A fitted model's guesses for materials that may not exist.

Within ML-DFT-r2SCAN, tetragonal SrGa$_4$In$_2$ (I4/mmm, tetragonal) is found to have an electrical resistivity at 300 K of 24.1 μΩ·cm.

Within ML-DFT-r2SCAN, orthorhombic SrMn$_9$Ga$_2$Co$_9$Au$_2$ (Pmn2$_1$, orthorhombic) is found to have a plasma frequency ω$_p$ of 2.49 eV.

Within ML-DFT-r2SCAN, the (101) surface plane of orthorhombic Y$_3$MgN (Pmmm, orthorhombic) is found to have an electron work function of 3.30 eV.

Within ML-r2SCAN+U, orthorhombic MgRu$_2$O$_4$ (Cmc2$_1$, orthorhombic) (evaluated at temperature T = 300 K) is found to have a κ$_L$ (isotopically pure) of 9.6 W/mK.

The (100) surface plane of tetragonal Ca$_{24}$MnSi$_7$O$_{40}$ (I$\bar{4}$m2, tetragonal) was studied in ML-DFT-r2SCAN, where its surface energy γ equals 1.18 J m-2.

hexagonal ScAl$_3$C$_3$(10$\bar{1}$0) contacted by tetragonal V$_5$Si$_3$(101) was studied in ML-r2SCAN+rVV10 with HSE06 band edges (remark: this method failed a lab check), where its barrier height Φ$_{Bn}$ equals 0.22 eV.

Within ML-DFT-r2SCAN, NbCaON glass (28.2 at.% Nb, 4.2 at.% Ca, 53.4 at.% O and 14.2 at.% N) (remark: a learned potential made the glass) is found to have a static dielectric constant ε$_0$ of 26.6.

K(110) on C(111) (diamond structure) was studied in ML-r2SCAN+rVV10 with HSE06 band edges, where its barrier height Φ$_{Bn}$ equals 3.30 eV.